Machine-learning estimates for known or invented materials (not simulated directly).

With ML-r2SCAN+rVV10 with HSE06 band edges, we obtain for a TiO(20-1) contact to NdScO3(100) (remark: this method failed a lab check; 4f levels left out) an n-SBH of 1.52 eV.